Estimates, from a fitted model

For each compound: ML-estimated stiffness coefficient C44 [GPa]; ML-estimated enthalpy of formation [eV per atom]; ML-estimated Hill shear modulus [gigapascals]
Sr(TaSe3)2 is 11.2 -1.13 16
Ca$_{0.0444}$Mg$_{0.0756}$Mn$_{2.43}$Al$_{1.98}$Fe$_{0.47}$Si$_{3}$O$_{12}$ is 96 -2.93 100
Ce$_{0.4}$Gd$_{0.6}$ is 21.2 -0.07 17
Ni$_{2}$Pd is 104 -0.03 68
Fe$_{2}$AgF$_{7}$ is 24.9 -2.25 25
Sr(HO)$_{2}$ is 12.0 -2.01 20
Ti$_{0.3}$Zr$_{0.7}$N is 155 -1.87 160
RbEuTe$_{2}$ is 10.2 -1.53 12
Al$_{0.8}$Pt$_{2.212}$Co$_{4.108}$W$_{0.88}$ is 135 -0.28 100
Pd0.9W0.1 is 96 -0.08 66
TbHf$_{5}$Sn$_{4}$ is 49.2 -0.56 54
Cs2Na0.2Rb0.8SmCl6 is 7.1 -2.48 9
Rb$_{2}$CrPd(ReO$_{4}$)$_{3}$ is 16.5 -1.80 25
Ti$_{0.8}$Ce$_{0.2}$O$_{2}$ is 69 -3.36 75
SiNiI6 is 8.7 -0.37 6.9
NaH$_{3}$F$_{4}$ is 6.5 -2.04 8
Cr$_{0.9}$Mn$_{0.1}$Nb is 51 -0.03 70
DyHf6 is 47.2 -0.07 48
CrCoO is 83 -1.10 79
Ag2WS4 is 7.3 -0.35 9
Al$_{0.9088}$Ga$_{0.0284}$Cu$_{2.9492}$Be$_{0.1136}$ is 84 -0.16 50
Bi$_{0.69}$Sb$_{0.31}$ is 17.8 -0.01 15
Rb2AgBiBr6 is 7.7 -1.22 8
BaZn(CO$_{3}$)$_{2}$ is 20.1 -2.12 30